ML-r2SCAN gives a neutral vacant yttrium site in YCdCuAs2Rh (space group R3m) (Y-rich conditions) a defect formation enthalpy ΔH_f of 4.87 eV.
an ML model of a learned potential gives non-crystalline arsenic-selenium (15 at.% As and 85 at.% Se) a volumetric mass density of 4.13 g/cm^3.
ML-r2SCAN+rVV10 with HSE06 band edges predicts that rhombohedral SmSI (0001) on a tetragonal NdOBr (001) substrate (remark: 4f levels left out) has a valence band lineup (SmSI measured from NdOBr) of 1.05 eV.
ML-r2SCAN predicts that Na3SrLu3Mn3S10 (space group R-3m) (remark: without LO-TO splitting) has a highest Γ-point phonon frequency of 330 1/cm.
ML-r2SCAN+rVV10 with HSE06 band edges gives Cu3Au (111) deposited on CuAlO2 (01−12) an electron Schottky barrier of 1.75 eV.
ML-r2SCAN gives amorphous Fe27B15Co49Zr9 (remark: a learned potential made the glass; the modulus is about 15% above a fully relaxed glass's) a modulus of elasticity in tension of 158 GPa.
ML-r2SCAN+rVV10 with HSE06 band edges predicts that Ba (110) deposited on CdF2 (110) has an electron Schottky barrier of -0.26 eV.
ML-r2SCAN+U predicts that BaThFe2O5 (space group C2/m) has a predicted VBM–CBM gap of 1.80 eV.